Approximate values from a learned model for known or invented materials:

crystal, space group, case, theory, remark, (0/+1) thermodynamic transition level above the valence band edge [eV]
AgC3O4N3, "P31m, #157", H_i center, ML-r2SCAN with HSE06 band edges, further charges may be stable, 1.02
NaPS, "Pnma, #62", V_P center, ML-hybrid DFT (HSE06), further charges may be stable, 0.97
Tb3CoO6, Cmc21, Cl on O's site, ML-DD-RSH-CAM, further charges may be stable; 4f levels left out, 3.22
ScIn3Se6, Pm, In on Se's site, ML-hybrid DFT (HSE06), further charges may be stable, 1.36
lanthanum fluoroselenide, "P2_1/m, #11", La_i center, ML-r2SCAN with HSE06 band edges, further charges may be stable, 2.54
Tc4Er2Gd3Nd9Te12, "Fm-3m, #225", H_i center, ML-hybrid DFT (HSE06), further charges may be stable; 4f levels left out, 0.58
LaLuC3N6, "R3c, #161", Cu_C center, ML-DD-RSH-CAM, further charges may be stable, 1.76
LaTeO4Br, "P-1, #2", Zr_La center, ML-hybrid DFT (HSE06), further charges may be stable, 2.49
InNiBaO4, "P2_1, #4", Zr_Ni center, ML-r2SCAN with HSE06 band edges, further charges may be stable, 1.49
Ti2ZnBaO6, "C2/c, #15", V_Ti center, ML-r2SCAN with HSE06 band edges, further charges may be stable, 1.45
In5AgSe8, "P-42m, #111", Sr_Ag center, ML-hybrid DFT (HSE06), further charges may be stable, 1.16
AlGaAg2O4, "P-3m1, #164", N_O center, ML-r2SCAN with HSE06 band edges, further charges may be stable, 0.21